Estimated by a model fitted to DFT

| Formula | Theory | Remark | Work of separation [J/m²] |
|---|---|---|---|
| I41/amd Zr9S2(001) on Im-3m Ta(100) | ML-r2SCAN+rVV10 | - | 3.89 |
| film of rutile IrO$_{2}$(110) on cubic KCl(110) | ML-r2SCAN+rVV10 | this method failed a lab check: work of separation | 0.86 |
| film of L12 ScRh$_{3}$(110) on rhombohedral PtTe(0001) | ML-r2SCAN+rVV10 | - | 2.25 |
| film of β-Ba$_{2}$TiO$_{4}$(10$\bar{1}$) on orthorhombic GeSe(001) | ML-r2SCAN+rVV10 | - | 0.73 |
| Immm Na2PtO2(011) on R-3m KDyS2(0001) | ML-r2SCAN+rVV10 | - | 0.73 |
| film of orthorhombic FeAl$_{3}$Si$_{2}$(110) on orthorhombic CaBr$_{2}$(110) | ML-r2SCAN+rVV10 | this method failed a lab check: work of separation | 0.45 |
| film of α2-Ti$_{3}$Al(0001) on fcc Pd(100) | ML-r2SCAN+rVV10 | - | 5.39 |
| film of orthorhombic FeP$_{2}$(101) on orthorhombic KNbO$_{3}$(100) | ML-r2SCAN+rVV10 | - | 0.43 |
| film of WC-type MoP(10$\bar{1}$1) on cubic La(111) | ML-r2SCAN+rVV10 | - | 3.15 |
| film of orthorhombic PdGe(101) on cubic BaTe(100) | ML-r2SCAN+rVV10 | this method failed a lab check: work of separation | 0.94 |
| film of bcc Mo(100) on tetragonal MnIr(112) | ML-r2SCAN+rVV10 | - | 4.58 |
| film of fcc Au(111) on cubic Pd$_{3}$Sn(111) | ML-r2SCAN+rVV10 | - | 2.45 |
| Pt3Sn(111) on Ta2O5(110) (B-type pentoxide structure) | ML-r2SCAN+rVV10 | this method failed a lab check: a work of adhesion's change between two substrates | 1.05 |
| Pm-3m ZrRh3(110) on P42/mnm IrO2(100) | ML-r2SCAN+rVV10 | - | 3.79 |
| Pm-3m TmMg(110) on P6/mmm YbSi2(10-11) | ML-r2SCAN+rVV10 | - | 2.19 |
| Pm-3m SrTl(110) on Pm-3m ScAl3(111) | ML-r2SCAN+rVV10 | - | 1.54 |